| crystal | space group | method | result |
|---|---|---|---|
| ZnS2 | Pbam | ML-r2SCAN meta-GGA | high-frequency dielectric constant ε_∞ (r2SCAN) 6.93 |
| Bi4CoMn2O12Pd | Pm, No. 6 | ML-HSE06 hybrid DFT | optical dielectric constant 7.00 |
| cation-ordered wurtzite N4WZn3 | - | ML-HSE06 hybrid DFT | optical dielectric constant 5.85 |
| C8H8O | P2_1/c, No. 14 | ML-HSE06 hybrid DFT | optical dielectric constant 2.93 |
| BaCa7Nb8F48 | P1 | ML-HSE06 hybrid DFT | optical dielectric constant 2.11 |
| InPSSi | R3, No. 146 | ML-r2SCAN meta-GGA | high-frequency dielectric constant ε_∞ (r2SCAN) 8.4 |
| Hf2La3O16Ti5 | Cmc2_1, No. 36 | ML-r2SCAN+U and HSE06 | optical dielectric constant 4.77 |
| LiCrSnS4 | Imma | ML-r2SCAN and PBEsol+U | optical dielectric constant 7.62 |
| Ca7La7N7Se8 | Fddd, No. 70 | ML-r2SCAN and r2SCAN+rVV10 | optical dielectric constant 6.56 |
| AsC2 | P-43m, No. 215 | ML-r2SCAN meta-GGA | optical dielectric constant 5.13 |
| MoIr3W8O24 | P1 | ML-HSE06 hybrid DFT | optical dielectric constant 8.1 |
| AlBHfO5 | P-1, No. 2 | ML-r2SCAN meta-GGA | optical dielectric constant 3.52 |
| Sm3AuO6 | P-1 | ML-HSE06 hybrid DFT | optical dielectric constant 4.40 |
| Sr4Ba2Hf5TiO18 | Amm2 | ML-r2SCAN meta-GGA | optical dielectric constant 4.36 |
| Mn2Fe2Co2Sn3Sb3O16 | P41 | ML-r2SCAN+U and HSE06 | optical dielectric constant 4.71 |
| Sr7CaGe12S32 | C2/m | ML-r2SCAN meta-GGA | high-frequency dielectric constant ε_∞ (r2SCAN) 4.95 |
| KS2Tl | Pmna, No. 53 | ML-r2SCANh | optical dielectric constant 5.06 |
| AgTiO2Cl | Ima2 | ML-r2SCAN meta-GGA | high-frequency dielectric constant ε_∞ (r2SCAN) 5.70 |
| Li2GeO3 | Cc | ML-r2SCAN meta-GGA | high-frequency dielectric constant ε_∞ (r2SCAN) 2.86 |
| BaSrCaAs2 | P21/c | ML-r2SCANh | optical dielectric constant 6.51 |
| Y3Bi2Ga3O12 | I41/acd | ML-r2SCAN meta-GGA | high-frequency dielectric constant ε_∞ (r2SCAN) 4.56 |
| HfK2O6Te | Fm-3m, No. 225 | ML-r2SCAN meta-GGA | high-frequency dielectric constant ε_∞ (r2SCAN) 3.84 |
| Ag2O5S2 | Cm, No. 8 | ML-r2SCAN and r2SCAN+rVV10 | optical dielectric constant 3.70 |
| Ca4O11Sn4 | Pm, No. 6 | ML-r2SCAN meta-GGA | optical dielectric constant 4.82 |
| BeH7KOs | Cmce, No. 64 | ML-r2SCAN meta-GGA | optical dielectric constant 3.17 |
| AcGaLaN3 | C2/c, No. 15 | ML-HSE06 hybrid DFT | optical dielectric constant 6.90 |
| GeRb2Se3 | C2/m, No. 12 | ML-r2SCAN meta-GGA | optical dielectric constant 3.94 |
| CdRbSe3Tl | Cc, No. 9 | ML-r2SCAN and r2SCAN+rVV10 | optical dielectric constant 6.19 |
| KO8Re2Tl | P2_1, No. 4 | ML-HSE06 hybrid DFT | optical dielectric constant 2.88 |
| Mg3BSb3 | P63/m | ML-HSE06 hybrid DFT | optical dielectric constant 11.0 |
| ZrSi2O6 | P1 | ML-r2SCAN meta-GGA | high-frequency dielectric constant ε_∞ (r2SCAN) 2.79 |
| Br2ILa3O12W3 | Cc, No. 9 | ML-r2SCAN meta-GGA | optical dielectric constant 4.71 |